Estimates, from a fitted model

Columns: ML-estimated thermal conductivity [W/(m K)]; ML-estimated hardness [GPa]; ML-estimated volume per atom [Å³]
strontium fluoroberyllate, 2.91, 2.38, 12.63
Cs4SnCl6, 0.333, 0.56, 37.5
Cs9BiS6, 0.388, 0.73, 39.5
RbAuSe2, 0.68, 0.84, 29.3
Fe0.8B0.2As, 5.3, 7.7, 13.78
BaNaHf2F11, 1.23, 2.74, 14.01
Ba2Sn, 0.70, 1.04, 43.5
EuInSb, 1.43, 2.01, 30.7
Ga1.87Lu0.05O0.78N0.3, 4.05, 6.4, 14.74
Ag12Se13O4, 1.77, 1.17, 21.3
P-3m1 Pd0.25Pt0.75Se2, 3.86, 1.62, 20.3
CeMo2P8, 6.1, 8.1, 16.57
SrS3O10, 1.38, 1.95, 13.70
lanthanum digermanide, 13.7, 2.89, 23.4
hydrogen selenide, 4.19, 0.82, 17.22
Mn2O, 9.9, 7.1, 11.64
Cr3Co, 9.4, 7.6, 11.76
Ca(NaS)2, 5.3, 1.16, 22.6
Cs6Sn2Se7, 0.61, 0.80, 41.0
Sn2As2Te5, 0.66, 0.79, 29.5
Cd4MnS5, 3.92, 1.41, 24.1
C3Si2Sn, 75, 21.2, 12.17
Sb1.9Cr0.1Te3, 1.04, 0.71, 31.5
GdTl4PSe5, 0.360, 1.04, 28.4
YBiCoSb2, 7.0, 3.71, 23.4
Ho3NbTe7, 1.19, 2.43, 28.2
NiSb6, 18.1, 2.39, 25.8
F-43m NbCSn, 17.3, 6.1, 15.76
OS3, 2.91, 1.45, 22.3
I4/mmm CaEu4Se5, 2.11, 2.29, 28.9
Cs4MgZnSi4P8, 1.41, 4.16, 26.4
R-3c Sc0.97Yb0.03BO3, 19.9, 7.6, 10.11